Estimates from a network trained on simulations for possibly hypothetical materials (not calculations)

| Formula | Space group | Functional | Predicted band gap [eV] |
|---|---|---|---|
| BaB2Se4 | P21/c, monoclinic | ML-HSE | 3.07 |